{"formula": "monolayer α-In2Se3 (tetrahedral In down) contacted by TiN(100)", "xc": "ML-r²SCAN+rVV10", "unrelaxed W_sep [J/m²]": 0.57}
{"formula": "amorphous SiO2/HfO2 gate stack with 75% Li–25% Ti oxide dipole layer", "xc": "ML-DFT (r2SCAN)", "remark": "a learned potential made the glass; this method failed a lab check; the HfO2 is largely crystalline", "ΔV_th [V]": -0.780}